# Approximate values from a learned model for materials that may not exist

We ran ML-DFT (r2SCAN) on cubic Pb₃CdF₈ [Pm3̄m] and found that its mean lattice thermal conductivity with one isotope of each element at 300 K by the Boltzmann equation in r2SCAN is 1.33 W/(m K).